A fitted model's guesses for possibly hypothetical materials:

According to ML-r²SCAN+rVV10 with HSE06 band edges, hexagonal MoC (10-10)/trigonal CaZn2As2 (0001), fit 2 (remark: this method failed a lab check) has an electron barrier height of 0.9 eV. At the ML-r2SCAN level, F-doped Ni at 750 K shows a free energy of grain boundary segregation of -1.4 eV. At the ML-r2SCAN level, amorphous SiO2–TiO2–B2O3 (66.3 mol% SiO2, 30.1 mol% TiO2, 3.6 mol% B2O3) (remark: a learned potential made the glass) shows a static dielectric constant ε_0 of 6.1. At the ML-HSE06 level, PbSn3Sr9Se6Br14 (P-3m1, trigonal) shows a predicted VBM–CBM gap of 1.9 eV. At the ML-r2SCAN level, non-crystalline NbSiP (atomic ratio Nb:Si:P = 15:36:49) (remark: a learned potential made the glass) shows a static dielectric constant ε_0 of 16. According to ML-r2SCAN, a-ZrO2 with a largely disordered LaNi overlayer (remark: a learned potential made the glass) has an unrelaxed work of adhesion of 4.0 J m-2. According to ML-r2SCAN, the aluminum molybdenum oxide Al2MoO6 (P321, trigonal) has an electronic dielectric permittivity ε_el (r2SCAN meta-GGA) of 5.1. According to ML-r²SCAN+rVV10, the (100) facet of TiTe2 (titanium(IV) telluride) (I-42d, tetragonal) (from the bulk band edges) has a VBM depth below vacuum of 5.3 eV. At the ML-r²SCAN+D3 level, non-crystalline AsSbSe (atomic ratio As:Sb:Se = 8:24:68) (remark: a learned potential made the glass) shows a predicted E_g excluding tail states of 1.2 eV. According to ML-r²SCAN+rVV10, Mo (110)/ML GaSe has a rigid work of separation of 1.4 J m-2. At the ML-HSE06 level, the sodium aluminum fluoride Na2AlF5 (Cmcm, orthorhombic) shows a predicted VBM–CBM gap of 8.8 eV. At the ML-r²SCAN with HSE06 band edges level, a PtGe/F-terminated diamond (100) stack (remark: this method failed a lab check) shows an electron barrier height of 1.7 eV. According to ML-r2SCAN, an ErPt3/SiGe (100) stack has an interface energy of -0.2 J m-2. At the ML-r²SCAN+U level, YCu3Cr4O12 (Im-3) shows a B_0 of 229 GPa. At the ML-r²SCAN with hybrid band edges, after melting in r²SCAN level, an a-Ti0.8Hf0.2O2/GaAs stack (remark: this method failed a lab check) shows a conduction band lineup (insulator measured from the semiconductor) of 0.7 eV. According to ML-HSE06, the cesium yttrium mercury telluride CsYHgTe3 (Cmcm, orthorhombic) has a predicted VBM–CBM gap of 1.7 eV. At the ML-HSE06 level, the (103) facet of Ca15PdO32 (I4/mmm, tetragonal) (from the bulk band edges) shows a VBM depth below vacuum of 5.4 eV. At the ML-r2SCAN level, the (001) surface of BaLa2CoS5 (I4/mcm) shows a surface energy σ of 0.7 J m-2. At the ML-r2SCAN level, the yttrium magnesium copper sulfide Y2Mg3Cu2S7 (P21/c, monoclinic) shows a hole eff. mass of 1.3 m₀. At the ML model of a learned potential level, non-crystalline Si29.1Al5.1O65.8 shows a density (d) of 2.2 g/cc. According to ML-r²SCAN+rVV10, Sc (0001) deposited on rutile-type TiO2 (110) (remark: this method failed a lab check) has a work of interfacial separation per unit area of 3.9 J m-2. According to ML-r²SCAN+U and HSE06, BeUF6 (P-1) has an ε_∞ of 2.2. According to ML-r2SCAN, the niobium rhodium phosphide Nb4Rh7P6 (P2, monoclinic) has a B_0 of 224 GPa. At the ML-r²SCAN+rVV10 level, Re2Be2GeSe7S (C2/m, monoclinic) shows an average electron effective mass of 0.6 m₀. At the ML-r²SCAN+rVV10 level, I4/mcm Ta5Si3(101) on P-1 In4Sn3O12(001) (remark: this method failed a lab check) shows an interface separation energy of 3.4 J m-2. At the ML-r²SCAN+rVV10 with HSE06 band edges level, hexagonal Dy (10-10)/cubic TbNiSb (110), fit 3 (remark: this method failed a lab check; 4f levels left out) shows an electron barrier height of 0.2 eV. At the ML-HSE06 level, the lithium thallium gold phosphide LiTlAu2P2 (P-3m1, trigonal) shows a predicted VBM–CBM gap of 0.0 eV. At the ML-r2SCAN level, a dilute Au solute in Cu (Fm-3m) shows a ΔH_sol (elemental solute reference) of 0.1 eV. At the ML-r2SCAN level, intermetallic La3Ca8Ag (R3m, rhombohedral) shows a bare plasma frequency ω_pl of 1.4 eV. According to ML-r²SCAN+rVV10 with HSE06 band edges, WC-type ZrTe (10-10)/tetragonal RbAgO (110) (remark: this method failed a lab check) has an electron barrier height of 1.9 eV. At the ML-r²SCAN with HSE06 band edges level, a La monovacancy in cesium lanthanum bismuth sulfide Cs4La3BiS8 (R-3m, rhombohedral) (in the growth limit that most favours this defect) (remark: further charges may be stable) shows a formation energy ΔE_f with the Fermi level at the center of the bandgap of 1.7 eV. According to ML-DD-RSH-CAM, N incorporated on the S sublattice in Rh2BaGe4S6 (Pbca, orthorhombic) (remark: further charges may be stable) has an acceptor ionization energy (0/1-) of 0.2 eV.